## cubic GeBr2Cl2 in F-43m
ML-r2SCAN+rVV10 results
effective hole mass: 3.8 m_e